# Machine-learning estimates

[ML-r2SCAN+rVV10] amorphous tungsten scandium oxide (W₀.₆₇Sc₀.₃₃O₂.₅₀₅) (remark: a learned potential made the glass): formation energy relative to the pure elements = -2.66 eV atom⁻¹
[an ML model of a dielectric-dependent hybrid+SOC] LaScO₃/BaSn₀.₅Hf₀.₅O₃ interface, strained to AgNbO₃ (001) (remark: this method failed a lab check): valence band discontinuity ΔEv (positive if higher in LaScO₃) = 0.61 eV
[ML-r2SCAN+rVV10] NaSCN in Pnma: modulus of rigidity = 9.3 GPa
[ML-r2SCAN with HSE06 band edges] monoclinic MgSnSi₂O₇ in C2, Mg_{Sn}, at the chemical potential limit most favorable to the defect (remark: further charges may be stable): formation energy with the Fermi level at midgap = 1.94 eV
[ML-r2SCAN] cubic Mg₄Zr₄C₃N₂ in Fm3̄m: formation energy from the elements = -0.86 eV atom⁻¹
[ML-r2SCAN] Hf4V2NiGe in P4/mmm: K0 = 130 GPa
[ML-r2SCAN] monoclinic Pt₂GaGeSe₈ in P2/m: predicted Eg = 0.00 eV
[ML-r2SCAN+rVV10] triclinic KC₃O₅Cl₄H in P1̄: modulus of rigidity = 6.6 GPa